In place of calculations or measurements, all entries below give a machine-learned model's estimate of what the named method would yield. Some random noise has been added.

Checked the ML-estimated HSE binding energy (positive if they attract) (between neutral defects) for Al on Ga's site next to interstitial Cr in zinc-blende GaP (F-43m) and got 0.5 eV.
For a system consisting of interstitial Ag next to interstitial Mn in 3C-SiC (F-43m), the ML-estimated HSE complex binding energy for neutral pair from neutral constituents (energy released on pairing) is 2.04 eV.
Going by ML-estimated r²SCAN+rVV10, the relaxed work of separation (cost per unit area of detaching the film, with the impurity on the more favourable face) for the Cr (110)-on-Ta₂C (0001) interface carrying Cl at 0.19 monolayer coverage (remark: this method has passed no lab check, and failed one on pairs that react) should be 2.6 J m⁻².
The ML-estimated HSE functional places the E_b (> 0 is attractive) for neutral pair from neutral constituents for Hf on Si's site next to Re on Ge's site in zinc-blende SiGe (F-43m, an ordered alloy) at about 1.7 eV.
What does ML-estimated HSE give for the trapping energy (energy released when the neutral cluster binds one more neutral interstitial) of interstitial Au attached to the dopant-decorated vacancy As4V in Ge (germanium)? 3.0 eV.
For reference, the ML-estimated HSE capture energy (drop in energy on adding one neutral interstitial to the neutral cluster) for the C interstitial trapped by a cluster of two Al substituted next to a vacancy in diamond cubic Si (Fd-3m) is 5.7 eV.
Applied to P substituting for Si at the buried interface of NbSi₂ (CrSi2 type)-covered SiGe (001) (remark: an idealized interface), ML-estimated r²SCAN gives the best-site segregation energy (interface minus semiconductor interior) as -1.3 eV.
If ML-estimated r²SCAN is used for the Ag (111)/W-ended WC (0001) junction incorporating 11.7 C atoms per square nanometre (remark: not checked against measurements), the resulting relaxed separation work (lower of the values for leaving the impurity on the film or on the substrate) is about 1.41 J m⁻².
The value we adopt for the ML-estimated r²SCAN+rVV10 work of separation of polar orthorhombic hafnia-structured HfO₂ (210) covered first with O at a dose of 8.8e14 cm^-2 and then with Pd (001) (remark: this method failed a lab check: a work of adhesion's change between two substrates) is 1.1 J m⁻².
The ML-estimated HSE number for the pair binding energy (neutral defects, isolated defects minus complex) of Cu on B's site next to W on B's site in hexagonal BN is 1.7 eV.
Modelling a single vanadium interstitial where Pt meets Si (110) (remark: an idealized interface) with ML-estimated r²SCAN, one finds that the segregation energy (best interface site versus semiconductor bulk, negative values favour pile-up) is about -1.56 eV.
Note that the ML-estimated HSE binding energy (positive if they attract) (between neutral defects) for interstitial Ta next to interstitial W in zinc-blende ZnS (F-43m) is 3.7 eV.
We consider W (110) in contact with rock salt-structured TaN (110) across an interface containing P at a dose of 3.7e14 cm^-2 (remark: not checked against measurements), for which the ML-estimated r²SCAN separation energy per unit area (after relaxation, impurity kept on the side that minimizes the energy) is 2.5 J m⁻².
The ML-estimated r²SCAN result for the interface segregation energy of Ru on Si (110) with one Al atom in an interstitial position at the interface (remark: an idealized interface) is -2.3 eV.
